A fitted model's guesses (not calculations):

TcBi4O12 [C2/c] by ML-r2SCAN+U shifted to the HSE06 gap -> predicted offset of the absorption onset above the band gap 0.14 eV
GaRhZrO5 [Pbam] by ML-r2SCAN+U shifted to the HSE06 gap -> predicted offset of the absorption onset above the band gap 0.37 eV
Au1 Br1 K4 O1 [Cmcm, no. 63] by ML-r2SCAN+rVV10 shifted to the HSE06 gap -> predicted offset of the absorption onset above the band gap 0.14 eV
Cu2 Se3 Zr1 [P2₁, no. 4] by ML-r2SCAN shifted to the HSE06 gap -> predicted offset of the absorption onset above the band gap 0.19 eV
F6 K1 U1 V1 [Imma, no. 74] by ML-r2SCAN+U shifted to the HSE06 gap -> predicted offset of the absorption onset above the band gap 0.14 eV
Ba1 Cl8 Cs2 F3 I1 [P1, no. 1] by ML-r2SCAN shifted to the HSE06 gap + SOC -> predicted offset of the absorption onset above the band gap 0.11 eV
Ba2Zr3S8 [C2/m] by ML-r2SCAN shifted to the HSE06 gap -> predicted offset of the absorption onset above the band gap 0.20 eV
As1 Ca2 Cl1 [R3̄m, no. 166] by ML-r2SCAN+rVV10 shifted to the HSE06 gap -> predicted offset of the absorption onset above the band gap 0.23 eV
HoAgSe2 [P212121] by ML-r2SCAN shifted to the HSE06 gap (remark: 4f levels left out) -> predicted offset of the absorption onset above the band gap 0.52 eV
O3 Rb1 Ta1 [Pnma, no. 62] by ML-r2SCAN shifted to the HSE06 gap -> predicted offset of the absorption onset above the band gap 0.34 eV
Al1 Co1 Li2 O4 [Pna2₁, no. 33] by ML-r2SCAN+U shifted to the HSE06 gap -> predicted offset of the absorption onset above the band gap 0.06 eV
C10H10Mn [P3m1] by ML-r2SCAN+rVV10 shifted to the HSE06 gap -> predicted offset of the absorption onset above the band gap 0.11 eV